Surrogate-model predictions

According to surrogate r2SCAN+rVV10, zirconium dodecaboride (100)/silicon ditelluride (01-11) has an interfacial work of separation of 1.56 J m-2.
According to surrogate r2SCAN+rVV10, YPt2(100)/HfSiS(001) has an interfacial work of separation of 1.38 J m-2.